Estimated by a model fitted to DFT

crystal & symmetry & case & method & remark & result \\
\hline
theta-aluminum oxide & #12 & As$_{Al}$-Si$_{O}$ pair & ML-HSE06 & shallow levels aren't counted & transition level above valence band (+6/+4) 1.02 eV \\
4H-silicon carbide & #186 & Cl$_{C}$-Ni$_{i}$ pair & ML-predicted HSE06 & shallow levels aren't counted & transition level above valence band (0/-1) 2.78 eV \\
monoclinic hafnia & - & Al$_{Hf}$-Cd$_{Hf}$ pair & estimated HSE06 & shallow levels aren't counted & transition level above valence band (+1/0) 0.55 eV \\
wurtzite aluminum nitride & #186 & Cl$_{N}$-Li$_{i}$ pair & ML-estimated HSE06 & shallow levels aren't counted & transition level above valence band (0/-1) 5.55 eV \\
low quartz (silica) & - & F$_{i}$-O$_{i}$ pair & estimated HSE06 & shallow levels aren't counted & transition level above valence band (-1/-3) 5.3 eV \\